A machine-learned model estimated all of the following values to approximate the stated functional; they are not calculations or measurements. Some random noise has been added.

ML-estimated r2SCAN predicts the dopant segregation energy (best interface site relative to the semiconductor interior, negative if the interface is preferred) for the ZrAg/germanium(001) interface with interstitial Pd (remark: an idealized interface) to be about -2.6 eV.
The ML-estimated r2SCAN functional places the energy of segregation (dopant at the optimal interface site minus dopant in the semiconductor) for S substituting for Si where Mo3Ga meets silicon(001) (remark: an idealized interface) at -2.8 eV.
If you need the segregation energy for Te at a site normally held by Si at the buried interface of a-HfTiO4-covered silicon(001) (remark: an idealized interface; a learned potential made the glass), ML-estimated r2SCAN gives -1.3 eV.
Next is the Co_i defect sitting between the rhodium silicide film and the SiGe(001) surface (remark: an idealized interface), where ML-estimated r2SCAN puts the segregation energy at -1.9 eV.
Within the ML-estimated r2SCAN approximation, the dopant segregation energy (positive if the dopant prefers the semiconductor interior to every interface site) for Sn occupying one Si site sitting between the thallium film and the silicon(001) surface (remark: an idealized interface) takes the value -0.9 eV.
With the ML-estimated r2SCAN functional, the interface segregation energy (referenced to the dopant inside the semiconductor, negative if the best interface site attracts it) for one Pt atom in an interstitial position at an interface site in the Gd5Si3/silicon(111) stack (remark: an idealized interface) works out to -3.0 eV.
Applied to substitutional Bi at the interface of antimony on germanium(001) (remark: an idealized interface), ML-estimated r2SCAN gives the segregation energy per dopant atom as -1.4 eV.
For interstitial vanadium at the buried interface of tantalum-covered silicon(001) (remark: an idealized interface), the ML-estimated r2SCAN minimum segregation energy (interface minus semiconductor interior, at the most favourable site) is -2.8 eV.
Result for one Zn atom in place of a host Si atom at an interface site in the chromium monogermanide/silicon(111) stack (remark: an idealized interface), ML-estimated r2SCAN level, segregation energy per dopant atom: -2.3 eV.
Based on ML-estimated r2SCAN, the interface segregation energy (referenced to the dopant inside the semiconductor, negative if the best interface site attracts it) for a substitutional P atom at the hafnium digermanide/germanium(001) interface (remark: an idealized interface) is estimated at -2.4 eV.
The ML-estimated r2SCAN value of the segregation energy (minimum dopant energy over interface sites minus its energy within the semiconductor) for As occupying one Si site at the buried interface of nickel-covered silicon(001) (remark: an idealized interface) is -0.5 eV.
With ML-estimated r2SCAN, the bulk-to-interface segregation energy for substitutional Ga on the Si site in the interfacial region of a-CaO/silicon(001) (remark: an idealized interface; a learned potential made the glass) is about 0.00 eV.
In the ML-estimated r2SCAN description of the Hf2Cu/silicon(110) heterointerface hosting the W_i defect (remark: an idealized interface), the best-site segregation energy is about -3.1 eV.
[ML-estimated r2SCAN] The interface segregation energy (lowest-energy interface site minus semiconductor bulk site) for an extra Ti atom between lattice sites at the interface of TiGa3 (relaxed from COD 1533859) on silicon(001) (remark: an idealized interface) is -2.0 eV.
